monoclinic Ag2AlCuO4 (space group P2/m) | ML-DFT (r2SCAN) | electron effective mass m*: 1.20 mₑ
Fe3InO6 (space group Ia-3), neutral Fe vacancy, Fe-rich | ML-r²SCAN+U | formation energy: 6.97 eV
amorphous Al74Hf26 oxynitride with 43% N | ML-r²SCAN with HSE06's shift (remark: a learned potential made the glass; this method failed a lab check) | estimated Tauc bandgap E_g: 4.08 eV
orthorhombic AlLuZn4 (space group Cmc21) | ML-DFT (r2SCAN) | K_0: 88 GPa
monoclinic HfO6P2 (space group P21) | ML-DFT (r2SCAN) | hole effective mass m_h*: 2.24 mₑ
orthorhombic AcF9Ge3 (space group Pbcm) | ML-DFT (r2SCAN) | shear elastic modulus: 12.7 GPa
melt-quenched amorphous (Ta2O5)0.635(MgO)0.261(Sc2O3)0.104 | ML-DFT (r2SCAN) (remark: a learned potential made the glass) | estimated energy gap including band tails: 3.68 eV
ScNiGa2/AlN(0001) | ML-r²SCAN with HSE06 band edges (remark: this method failed a lab check) | n-type Schottky barrier: 2.81 eV
MgBeSn2As4 (space group I-4), O on As's site | ML-r²SCAN+rVV10 with HSE06 band edges (remark: further charges may be stable) | (0/+1) level relative to the valence band maximum: 0.19 eV
P42/mnm SnO2(100) on C2/c Bi2Se3O10(100) | ML-r²SCAN+rVV10 (remark: this method failed a lab check) | separation work: 0.83 J/m²
YZn3/GaAs(110) | ML-r²SCAN with HSE06 band edges (remark: this method failed a lab check) | n-type Schottky barrier: 0.45 eV
melt-quenched amorphous Ge7Sb19Te7Se67 (at.%) | ML-r²SCAN with HSE06's shift (remark: a learned potential made the glass; this method failed a lab check) | estimated Tauc bandgap E_g: 1.24 eV